Values estimated by a neural network for known or invented materials (not calculations):

Formula & Theory & Remark & Result \\
\hline
Al0.375Ga0.625As0.8125Sb0.1875/GaAs0.625P0.375 on In0.25Ga0.75As(001) & ML-HSE06+SOC & this method failed a lab check & CBM of GaAs$_{0.625}$P$_{0.375}$ relative to Al$_{0.375}$Ga$_{0.625}$As$_{0.8125}$Sb$_{0.1875}$ -0.16 eV \\
AlAs0.5P0.5/Al0.125Ga0.875As on GaAs(110) & ML-HSE06+SOC & this method failed a lab check & CBM of Al$_{0.125}$Ga$_{0.875}$As relative to AlAs$_{0.5}$P$_{0.5}$ 0.14 eV \\
Ga$_{0.125}$In$_{0.875}$As/Hg$_{0.375}$Cd$_{0.625}$S$_{0.625}$Te$_{0.375}$ heterostructure, strained to In$_{0.625}$Al$_{0.375}$As (001) & ML-HSE06+SOC & this method failed a lab check & CBM of Hg$_{0.375}$Cd$_{0.625}$S$_{0.625}$Te$_{0.375}$ relative to In$_{0.875}$Ga$_{0.125}$As 0.01 eV \\
Ge$_{0.25}$Si$_{0.75}$/Ge$_{0.75}$Si$_{0.25}$ heterostructure, strained to Si (001) & ML-HSE06+SOC & this method failed a lab check & CBM of Si$_{0.25}$Ge$_{0.75}$ relative to Si$_{0.75}$Ge$_{0.25}$ 0.19 eV \\
ZnS/AlSb$_{0.0625}$P$_{0.9375}$ heterostructure, strained to AlP (001) & ML-HSE06+SOC & this method failed a lab check & CBM of AlP$_{0.9375}$Sb$_{0.0625}$ relative to ZnS -0.43 eV \\
In0.8125Al0.1875As/In0.625Al0.375Sb on InAs(001) & ML-HSE06+SOC & this method failed a lab check & CBM of In$_{0.625}$Al$_{0.375}$Sb relative to In$_{0.8125}$Al$_{0.1875}$As 0.94 eV \\
Si0.21875Ge0.78125/Zn0.875Cd0.125Se on Si0.625Ge0.375(001) & ML-HSE06+SOC & this method failed a lab check & CBM of Zn$_{0.875}$Cd$_{0.125}$Se relative to Si$_{0.21875}$Ge$_{0.78125}$ -0.12 eV \\
In0.1875Ga0.8125As0.4375Sb0.5625/AlP0.375Sb0.625 on In0.25Al0.75Sb(110) & ML-HSE06+SOC & this method failed a lab check & CBM of AlP$_{0.375}$Sb$_{0.625}$ relative to In$_{0.1875}$Ga$_{0.8125}$As$_{0.4375}$Sb$_{0.5625}$ 0.66 eV \\
Ga$_{0.25}$In$_{0.75}$As/GaP$_{0.4375}$As$_{0.5625}$ heterostructure, strained to GaAs (110) & ML-HSE06+SOC & this method failed a lab check & CBM of GaAs$_{0.5625}$P$_{0.4375}$ relative to In$_{0.75}$Ga$_{0.25}$As 0.61 eV \\
AlAs0.0625Sb0.9375/In0.625Ga0.375As0.75P0.25 on InP(001) & ML-HSE06+SOC & this method failed a lab check & CBM of In$_{0.625}$Ga$_{0.375}$As$_{0.75}$P$_{0.25}$ relative to AlAs$_{0.0625}$Sb$_{0.9375}$ -0.83 eV \\
In$_{0.3125}$Ga$_{0.6875}$As$_{0.75}$P$_{0.25}$/Ga$_{0.5625}$In$_{0.4375}$P heterostructure, strained to GaSb (001) & ML-HSE06+SOC & this method failed a lab check & CBM of In$_{0.4375}$Ga$_{0.5625}$P relative to In$_{0.3125}$Ga$_{0.6875}$As$_{0.75}$P$_{0.25}$ 0.31 eV \\
GaSb$_{0.3125}$As$_{0.6875}$/Ge heterostructure, strained to GaAs (001) & ML-HSE06+SOC & this method failed a lab check & CBM of Ge relative to GaAs$_{0.6875}$Sb$_{0.3125}$ -0.04 eV \\
GaSb$_{0.625}$As$_{0.375}$/Sn$_{0.03125}$Ge$_{0.96875}$ heterostructure, strained to GaSb (001) & ML-HSE06+SOC & this method failed a lab check & CBM of Ge$_{0.96875}$Sn$_{0.03125}$ relative to GaAs$_{0.375}$Sb$_{0.625}$ -0.41 eV \\
In0.125Ga0.875As/In0.4375Al0.375Ga0.1875As on ZnSe(110) & ML-HSE06+SOC & this method failed a lab check & CBM of In$_{0.4375}$Al$_{0.375}$Ga$_{0.1875}$As relative to In$_{0.125}$Ga$_{0.875}$As 0.12 eV \\
AlSb$_{0.4375}$As$_{0.5625}$/In$_{0.75}$Al$_{0.25}$As$_{0.8125}$Sb$_{0.1875}$ heterostructure, strained to GaSb (001) & ML-HSE06+SOC & this method failed a lab check & CBM of In$_{0.75}$Al$_{0.25}$As$_{0.8125}$Sb$_{0.1875}$ relative to AlAs$_{0.5625}$Sb$_{0.4375}$ -0.67 eV \\
Hg0.6875Zn0.3125Se0.125Te0.875/CdTe on MgTe(110) & ML-HSE06+SOC & this method failed a lab check & CBM of CdTe relative to Hg$_{0.6875}$Zn$_{0.3125}$Se$_{0.125}$Te$_{0.875}$ 0.95 eV \\
Cd$_{0.3125}$Zn$_{0.6875}$Se/Hg$_{0.1875}$Zn$_{0.5625}$Mg$_{0.25}$Se heterostructure, strained to InP (001) & ML-HSE06+SOC & this method failed a lab check & CBM of Hg$_{0.1875}$Zn$_{0.5625}$Mg$_{0.25}$Se relative to Zn$_{0.6875}$Cd$_{0.3125}$Se -0.08 eV \\
AlP$_{0.5}$As$_{0.5}$/In$_{0.5625}$Ga$_{0.4375}$As$_{0.375}$P$_{0.625}$ heterostructure, strained to Si$_{0.5}$Ge$_{0.5}$ (001) & ML-HSE06+SOC & this method failed a lab check & CBM of In$_{0.5625}$Ga$_{0.4375}$As$_{0.375}$P$_{0.625}$ relative to AlAs$_{0.5}$P$_{0.5}$ 0.06 eV \\
Al$_{0.25}$Ga$_{0.75}$As$_{0.9375}$P$_{0.0625}$/Ga$_{0.6875}$Al$_{0.3125}$As heterostructure, strained to Ge (001) & ML-HSE06+SOC & this method failed a lab check & CBM of Al$_{0.3125}$Ga$_{0.6875}$As relative to Al$_{0.25}$Ga$_{0.75}$As$_{0.9375}$P$_{0.0625}$ 0.03 eV \\
In0.6875Ga0.3125As0.5625Sb0.4375/Al0.1875Ga0.8125Sb on GaSb(110) & ML-HSE06+SOC & this method failed a lab check & CBM of Al$_{0.1875}$Ga$_{0.8125}$Sb relative to In$_{0.6875}$Ga$_{0.3125}$As$_{0.5625}$Sb$_{0.4375}$ 0.79 eV \\
Ga$_{0.6875}$In$_{0.3125}$As/In$_{0.25}$Al$_{0.75}$As$_{0.8125}$Sb$_{0.1875}$ heterostructure, strained to AlP (001) & ML-HSE06+SOC & this method failed a lab check & CBM of In$_{0.25}$Al$_{0.75}$As$_{0.8125}$Sb$_{0.1875}$ relative to In$_{0.3125}$Ga$_{0.6875}$As -0.04 eV \\
Al$_{0.0625}$Ga$_{0.9375}$As$_{0.5625}$Sb$_{0.4375}$/InP$_{0.5625}$As$_{0.4375}$ heterostructure, strained to InP (001) & ML-HSE06+SOC & this method failed a lab check & CBM of InAs$_{0.4375}$P$_{0.5625}$ relative to Al$_{0.0625}$Ga$_{0.9375}$As$_{0.5625}$Sb$_{0.4375}$ -0.36 eV \\
Ga$_{0.8125}$In$_{0.1875}$Sb/Zn$_{0.1875}$Cd$_{0.3125}$Mg$_{0.5}$Se heterostructure, strained to InP (001) & ML-HSE06+SOC & this method failed a lab check & CBM of Zn$_{0.1875}$Cd$_{0.3125}$Mg$_{0.5}$Se relative to In$_{0.1875}$Ga$_{0.8125}$Sb -0.19 eV \\
Ga$_{0.1875}$Al$_{0.8125}$As/Al$_{0.6875}$In$_{0.3125}$As heterostructure, strained to InP (001) & ML-HSE06+SOC & this method failed a lab check & CBM of In$_{0.3125}$Al$_{0.6875}$As relative to Al$_{0.8125}$Ga$_{0.1875}$As 0.11 eV \\